These calculated values have been blurred a little, so none is exact

| formula | symmetry | system | method | remark | result |
|---|---|---|---|---|---|
| diamond-cubic Ge | - | vacant Ge site as a nearest neighbour of the Sb-on-Ge substitution | approximate HSE06 | - | energy released by the reaction Sb_Ge(+1) + v_Ge(-3) → Sb_Ge–v_Ge(-2) 1.43 eV |
| polar orthorhombic HfO2 | - | oxygen vacancy beside magnesium substituting for hafnium | approximate HSE06 | - | pair binding energy at total charge -1 0.34 eV |
| silicon | - | nearest-neighbour configuration of one O atom in an interstitial position and the Zn_Si substitutional defect | approximate HSE06 | - | complex binding energy for total charge -2 0.06 eV |
| zircon-type HfSiO4 | - | La_Hf-H_i pair | approximate HSE06 | - | complex binding energy with E_F at the conduction band's bottom 0.03 eV |
| monoclinic ZrO2 | - | Ga in place of one Zr atom paired with a Ge atom occupying a Zr site | approximate HSE06 | - | energy gain upon Ga_Zr(0) + Ge_Zr(0) → Ga_Zr–Ge_Zr(0) 0.43 eV |
| wurtzite GaN | P63mc | S on the N site next to an extra, interstitial H atom | approximate HSE06 | - | E_B (neutral) 1.55 eV |
| wurtzite ZnO | P63mc | O vacancy with Mg on the Zn sublattice as its nearest neighbour | approximate HSE06 | - | binding energy at E_F = mid-gap 0.06 eV |
| 4H-SiC | - | single N interstitial next to F at a site normally held by C | approximate HSE06 | F_C–N_i can rearrange into a lower defect; N_i can rearrange into a lower defect | charge-conserving binding energy for F_C(+1) + N_i(0) → F_C–N_i(+1) 4.22 eV |
| B3 AlAs | - | O on As's site next to a vacancy of Al | approximate HSE06 | v_Al can rearrange into a lower defect | stabilization energy of the pair in O_As(+1) + v_Al(0) → O_As–v_Al(+1) 0.54 eV |
| bixbyite In2O3 | Ia-3 | V_O vacancy beside a F atom occupying an O site | approximate HSE06 | - | binding energy (positive if they attract) (Fermi level at mid-gap) -0.48 eV |
| wurtzite AlN | P63mc | B_Al-S_N complex | approximate HSE06 | - | pair binding energy at total charge +1 1.24 eV |
| rock-salt MgO | - | B at a site normally held by Mg and a single Sc atom replacing Mg side by side | approximate HSE06 | - | binding energy of the complex formed via B_Mg(0) + Sc_Mg(+1) → B_Mg–Sc_Mg(+1) 0.62 eV |